Machine-learning estimates, not calculations

ML-HSE06 run on HfSiO4 (I41/amd), Sr on Si's site next to Y on Hf's site (remark: shallow levels aren't counted) finished: (2−/3−) thermodynamic transition level above the valence band edge = 2.69 eV
ML-predicted HSE06 run on InGaZnO4 (#10), hydrogen in an interstitial position paired with a silver substitutional on indium, alloy in an ordered configuration (remark: shallow levels aren't counted) finished: (+/0) thermodynamic transition level below the conduction band edge = 2.66 eV
surrogate HSE06 run on α-Al2O3, manganese substitutional on aluminum paired with a beryllium substitutional on aluminum (remark: shallow levels aren't counted) finished: (0/−) thermodynamic transition level above the valence band edge = 2.71 eV
ML-estimated HSE06 run on rutile SnO2 (#136), tantalum substitutional on tin paired with a calcium substitutional on tin (remark: shallow levels aren't counted) finished: (+/0) thermodynamic transition level above the valence band edge = 0.46 eV